All values below are estimates from a machine-learned model of what the named method would give, not calculations or measurements. Some random noise has been added.

[ML-predicted HSE06] The interstitial trapping energy (energy before capture minus energy after, neutral charge states throughout) for interstitial F held at the vacancy-dopant cluster As2V in Si is 2.75 eV.
The value we adopt for the ML-predicted HSE06 overall cluster binding energy (all species neutral, positive when more stable than the fully separated parts) of a cluster of one As and three Sn substituted next to a vacancy in germanium is 3.19 eV.
The table lists the ML-predicted HSE06 pair binding energy (neutral charge states, negative if unbound) for a single Sr atom replacing Si with a single Ti interstitial as its nearest neighbour in silicon as 2.84 eV.
At the ML-predicted HSE06 level, the complex binding energy (sum of the two neutral formation energies minus that of the neutral pair) for the Ag_Ge substitutional defect as a nearest neighbour of a single Ag atom replacing Si in SiGe is about 0.8 eV.
Checked the ML-predicted HSE06 neutral complex binding energy for one Cr atom in an interstitial position immediately neighbouring the O_i defect in germanium and got 1.20 eV.
The ML-predicted HSE06 number for the trap binding energy (last interstitial only, all species neutral, positive if trapped) of the complex formed when the Zr interstitial joins a vacancy decorated with two Ga on adjacent substitutional sites in Ge is 2.6 eV.
Checked the ML-predicted HSE06 incremental binding energy (separate cluster and interstitial minus the combined complex, all neutral) for one Fe atom in an interstitial position attached to a vacancy whose nearest neighbours include three P in Ge and got 4.1 eV.
